Estimates, from a fitted model

Columns: ML-estimated E_g [eV]; ML-estimated formation enthalpy [eV per atom]
Yb0.06Lu0.94PO4: 8.5, -3.39
KIr2F7: 2.5, -1.86
NiSi2(ON)2: 3.5, -1.76
CuAsPbS1.68Se1.32: 1.3, -0.31
K0.5Rb0.5Br: 6.9, -2.03
Sn0.35Ge0.65Se: 1.0, -0.36
Cu2ZnSn0.32Si0.68S4: 2.3, -0.66
Cs0.9K0.1P4N7: 4.6, -0.63
Gd3.2Sc0.8S6: 1.8, -2.31
Cs2RuBr6: 1.5, -1.23
Cs0.2K0.8N3: 5.3, -0.02
RbCdAs: 0.42, -0.48
Nd5As2O9Cl3: 3.9, -2.99
Sb1.4Bi0.6O3: 2.9, -1.40
DyMnCl3: 3.2, -2.03
Ag2As2CdS7: 2.0, -0.23